Surrogate-model predictions

Formula & Method & Remark & Work of separation [J/m²] \\
\hline
P63/mcm Hf5Ge3(10-11) on P63/mmc Co(10-10) & ML-r2SCAN+rVV10 & - & 4 \\
Ba3TiS5 (001) deposited on SnF4 (001) & ML-r2SCAN+rVV10 & - & 1 \\
P42/ncm AuBr(001) on Pbcn Rh2S3(010) & ML-r2SCAN+rVV10 & - & 0.2 \\
Hf (10-10) deposited on K3Sb (0001) & ML-r2SCAN+rVV10 & this method failed a lab check: work of separation & 0.8 \\
Ru (10-11) deposited on RbHoSe2 (10-11) & ML-r2SCAN+rVV10 & this method failed a lab check: work of separation & 1.5 \\
Cs2ZrCl6 (100) deposited on Ca2Ge (001) & ML-r2SCAN+rVV10 & - & 0.5 \\
ZrRu (110) deposited on ZrSiO4 (110) & ML-r2SCAN+rVV10 & this method failed a lab check: work of separation & 1.6 \\
P6/mmm ThNi2(0001) on Pm-3m PrMg(111) & ML-r2SCAN+rVV10 & - & 3.1 \\
Fm-3m Co2MnSi(111) on P-3m1 PtTe2(0001) & ML-r2SCAN+rVV10 & - & 2.5 \\
Ru (0001) deposited on ilmenite-type CaSnO3 (0001) & ML-r2SCAN+rVV10 & this method failed a lab check: work of separation & 0.8 \\
AuZn (111) deposited on Be (10-11) & ML-r2SCAN+rVV10 & - & 2.6 \\
Ag (100) deposited on Li2PdO2 (001) & ML-r2SCAN+rVV10 & this method failed a lab check: work of separation & 0.6 \\
Ir (100) deposited on FeAs2 (101) & ML-r2SCAN+rVV10 & this method failed a lab check: work of separation & 3.7 \\
MgPd (111) deposited on CaMg2Sb2 (0001) & ML-r2SCAN+rVV10 & this method failed a lab check: work of separation & 2.1 \\
LiZn (110) deposited on CrO2 (100) & ML-r2SCAN+rVV10 & - & 2.7 \\
Pm-3m CoGa(110) on Pnma NiGe(101) & ML-r2SCAN+rVV10 & - & 2.8 \\